1. ZnGa2TeS3 (001) [P2/m], from the bulk band edges: ML-HSE06 ionisation energy 6.24 eV
2. a-Si–Mg–Ta–Al–O–N (15.1 at.% Si, 13.5 at.% Mg, 9 at.% Ta, 3.3 at.% Al, 35.5 at.% O and 23.7 at.% N): ML-r²SCAN (remark: a learned potential made the glass) energy of formation -2.16 eV atom⁻¹
3. Mn4FeSi3 [Pm-3n]: ML-r²SCAN resistivity ρ at 300 K 75 uOhm cm
4. HfSiW2O8 (110) [I41md], from the bulk band edges: ML-HSE06 ionisation energy 5.75 eV
5. CrCoGeIrRh [Pnma]: ML-HSE06 estimated energy band gap 0.00 eV
6. GaRhO3 [R-3]: ML-r²SCAN estimated energy band gap 1.80 eV
7. KTaxNb1−xO3 (x = 0.5)/LaScxIn1−xO3 (x = 0.75) on SrTiO3(001): an ML model of a dielectric-dependent hybrid+SOC (remark: this method failed a lab check) valence band offset (KTa0.5Nb0.5O3 relative to LaSc0.75In0.25O3) -0.17 eV
8. LiHf2(AsO4)3 [R-3c], neutral O vacancy, O-rich: ML-r²SCAN defect formation enthalpy ΔH_f 2.65 eV
9. a-Zr18Ge9.7Si5.7O66.7: ML-r2SCAN+rVV10 (remark: a learned potential made the glass) density ρ 4.52 g/cc
10. Tm2Be2Hg2PbS8 [Pm]: ML-r2SCAN+rVV10 average lattice thermal conductivity κ_L at room temperature without isotope scattering (Boltzmann transport equation, r2SCAN) 0.87 W/mK
11. amorphous K94Bi6 oxide: ML-r2SCAN+rVV10 (remark: a learned potential made the glass) formation energy E_f -1.36 eV atom⁻¹
12. C16H8Br2N2 [Cc]: ML-r2SCAN+rVV10 hole eff. mass 5.7 m0
13. CaMgIrGe2 [I-4m2]: ML-r²SCAN formation energy from the elements -0.57 eV atom⁻¹
14. Ba3PBr3 [Pm-3m]: ML-GW (G0W0@r2SCAN) estimated energy band gap 2.25 eV
15. CdTe/AlAs1−xSbx (x = 0.625) on GaSb(001): ML-HSE06+SOC (remark: this method failed a lab check) conduction band offset (AlAs0.375Sb0.625 relative to CdTe) 0.24 eV
16. film of Bi(0001) on PdCoO2(01−12): ML-r2SCAN+rVV10 (remark: this method failed a lab check) ideal work of separation 0.84 J m-2
17. film of Sr(111) on HfSiO4(101): ML-r2SCAN+rVV10 (remark: this method failed a lab check) ideal work of separation 1.46 J m-2
18. Ge3H12F3Cd [Pnma]: ML-r2SCAN+rVV10 electron band mass 1.31 m0
19. amorphous Sn55P29N16 oxide: ML-r2SCAN+rVV10 (remark: a learned potential made the glass) Young's modulus 79 GPa
20. KSrVSe4 [P-31m]: ML-r2SCAN and r2SCAN+rVV10 static dielectric constant 9.8
21. Nb3GaAg3 [C2/m]: ML-r²SCAN formation energy from the elements 0.01 eV atom⁻¹
22. PdZrTe3 [P21/m], neutral zirconium monovacancy (V_{Zr}), under zirconium-rich conditions: ML-r2SCAN+rVV10 defect formation enthalpy ΔH_f 4.32 eV
23. MgBe2Te3 [Cmc21], (110) surface: ML-r²SCAN γ_surf 0.33 J m-2
24. P-3m1 Ag2F(10-10) on I4/mmm Ba2PbO4(001): ML-r2SCAN+rVV10 with HSE06 band edges (remark: this method failed a lab check) n-type Schottky barrier 0.65 eV